Surrogate-model predictions

Formula & Functional & Remark & Result \\
\hline
P21/c SrNb2O6(010) on Fm-3m Na2O(110) & estimated r2SCAN+rVV10 & - & ideal work of separation (W$_{sep}$) 1.39 J m⁻² \\
tetragonal Ni$_{3}$P(100)/hexagonal C(0001) junction & estimated r2SCAN+rVV10 & - & ideal work of separation (W$_{sep}$) 0.73 J m⁻² \\
body-centered cubic Li(100)/CsCl-type ErMg(110) junction & estimated r2SCAN+rVV10 & - & ideal work of separation (W$_{sep}$) 1.34 J m⁻² \\
orthorhombic ZrGe$_{2}$(010)/trigonal Ni$_{2}$In$_{3}$(0001) junction & estimated r2SCAN+rVV10 & - & ideal work of separation (W$_{sep}$) 2.21 J m⁻² \\
Cmcm VB(111) on R-3m YOF(0001) & estimated r2SCAN+rVV10 & this method failed a lab check: work of separation & ideal work of separation (W$_{sep}$) 0.74 J m⁻² \\
cubic TbHg(100)/rhombohedral ZnTiO$_{3}$(0001) junction & estimated r2SCAN+rVV10 & this method failed a lab check: work of separation & ideal work of separation (W$_{sep}$) 2.71 J m⁻² \\
hexagonal SrIn$_{2}$P$_{2}$(0001)/monoclinic HfSe$_{3}$(10$\bar{1}$) junction & estimated r2SCAN+rVV10 & - & ideal work of separation (W$_{sep}$) 1.14 J m⁻² \\
Fm-3m KBr(100) on Pbcm TlF(100) & estimated r2SCAN+rVV10 & - & ideal work of separation (W$_{sep}$) 0.22 J m⁻² \\
orthorhombic AlInN$_{2}$(010) [wurtzite (10-10)]/cubic SrO(100) junction & estimated r2SCAN+rVV10 & - & ideal work of separation (W$_{sep}$) 0.94 J m⁻² \\
bcc Cr(110)/body-centered cubic Na(110) junction & estimated r2SCAN+rVV10 & - & ideal work of separation (W$_{sep}$) 1.47 J m⁻² \\
hexagonal Mg(10$\bar{1}$1)/trigonal BaMg$_{2}$Bi$_{2}$(10$\bar{1}$1) junction & estimated r2SCAN+rVV10 & this method failed a lab check: work of separation & ideal work of separation (W$_{sep}$) 0.68 J m⁻² \\
Fm-3m Pd(100) on P4/mmm PdHg(111) & estimated r2SCAN+rVV10 & - & ideal work of separation (W$_{sep}$) 2.88 J m⁻² \\
monoclinic Cu$_{6}$Sn$_{5}$(110)/D0a Cu$_{3}$Al(001) junction & estimated r2SCAN+rVV10 & - & ideal work of separation (W$_{sep}$) 2.56 J m⁻² \\
AgMg(110) on top of MgGa$_{2}$O$_{4}$(001) & estimated r2SCAN+rVV10 & this method failed a lab check: a work of adhesion's change between two substrates & separation work 0.8 J m⁻² \\
I41/amd Sn(110) on Pnma SnS(100) & estimated r2SCAN+rVV10 & this method failed a lab check: work of separation & ideal work of separation (W$_{sep}$) 0.45 J m⁻² \\
tetragonal CoPt(100)/hexagonal WN(10$\bar{1}$0) junction & estimated r2SCAN+rVV10 & - & ideal work of separation (W$_{sep}$) 2.8 J m⁻² \\